A fitted model's guesses for real and hypothetical materials (not simulated directly):

With ML-r2SCAN+rVV10, we obtain for a stack of two Cu<sub>2</sub>As<sub>4</sub>S<sub>3</sub>Cl<sub>2</sub> monolayers (remark: this method failed a lab check) an ideal work of separation of 0.351 J m-2.
Calculations on a stack of two Ta<sub>2</sub>S monolayers with ML-r2SCAN+rVV10 (remark: this method failed a lab check) yield an ideal work of separation of 0.622 J m-2.
Calculations on bilayer MgBi2S4 with ML-r2SCAN+rVV10 (remark: this method failed a lab check) yield an ideal work of separation of 0.305 J m-2.
Calculations on bilayer Nb3TeI7 with ML-r2SCAN+rVV10 (remark: this method failed a lab check) yield an ideal work of separation of 0.259 J m-2.
With ML-r2SCAN+rVV10, we obtain for a stack of two Nb<sub>2</sub>PtSe<sub>7</sub> monolayers (remark: this method failed a lab check) an ideal work of separation of 0.342 J m-2.
Calculations on a stack of two TaNiTe<sub>3</sub> monolayers with ML-r2SCAN+rVV10 (remark: this method failed a lab check) yield an ideal work of separation of 0.351 J m-2.
With ML-r2SCAN+rVV10, we obtain for bilayer As2SeO6 (remark: this method failed a lab check) an ideal work of separation of 0.372 J m-2.
Calculations on bilayer TaCoSe4 with ML-r2SCAN+rVV10 (remark: this method failed a lab check) yield an ideal work of separation of 0.345 J m-2.
Calculations on a stack of two NbCoTe<sub>2</sub> monolayers with ML-r2SCAN+rVV10 (remark: this method failed a lab check) yield an ideal work of separation of 0.372 J m-2.
With ML-r2SCAN+rVV10, we obtain for bilayer MoNBr3 (remark: this method failed a lab check) an ideal work of separation of 0.184 J m-2.
Calculations on bilayer Sr2FeO3Br with ML-r2SCAN+rVV10 (remark: this method failed a lab check) yield an ideal work of separation of 0.324 J m-2.
With ML-r2SCAN+rVV10, we obtain for a stack of two MnSSe monolayers (remark: this method failed a lab check) an ideal work of separation of 0.310 J m-2.
Calculations on bilayer SnI2 with ML-r2SCAN+rVV10 (remark: this method failed a lab check) yield an ideal work of separation of 0.186 J m-2.
Calculations on a stack of two PbBi<sub>2</sub>Se<sub>4</sub> monolayers with ML-r2SCAN+rVV10 (remark: this method failed a lab check) yield an ideal work of separation of 0.294 J m-2.
With ML-r2SCAN+rVV10, we obtain for a stack of two Ca(OH)<sub>2</sub>(H<sub>2</sub>O) monolayers (remark: this method failed a lab check) an ideal work of separation of 0.580 J m-2.
Calculations on a stack of two TaGe<sub>2</sub>Cl<sub>2</sub> monolayers with ML-r2SCAN+rVV10 (remark: this method failed a lab check) yield an ideal work of separation of 0.268 J m-2.
With ML-r2SCAN+rVV10, we obtain for a stack of two MoI<sub>4</sub> monolayers (remark: this method failed a lab check) an ideal work of separation of 0.235 J m-2.
Calculations on a stack of two SrHBr monolayers with ML-r2SCAN+rVV10 (remark: this method failed a lab check) yield an ideal work of separation of 0.320 J m-2.
Calculations on a stack of two NbNiTe<sub>5</sub> monolayers with ML-r2SCAN+rVV10 (remark: this method failed a lab check) yield an ideal work of separation of 0.351 J m-2.
Calculations on a stack of two AcTe<sub>2</sub>Se monolayers with ML-r2SCAN+rVV10 (remark: this method failed a lab check) yield an ideal work of separation of 0.361 J m-2.
With ML-r2SCAN+rVV10, we obtain for bilayer La2Te3 (remark: this method failed a lab check) an ideal work of separation of 0.279 J m-2.
With ML-r2SCAN+rVV10, we obtain for a stack of two ScB<sub>2</sub>N<sub>2</sub>H<sub>10</sub> monolayers (remark: this method failed a lab check) an ideal work of separation of 0.272 J m-2.
Calculations on a stack of two NbFeTe<sub>3</sub> monolayers with ML-r2SCAN+rVV10 (remark: this method failed a lab check) yield an ideal work of separation of 0.336 J m-2.